Surrogate-model predictions for materials that may not exist (not calculations).

[ML-r²SCAN] Pt8Ga3Ge in Pm: states at Fermi level with spin-orbit coupling = 0.32 per eV per atom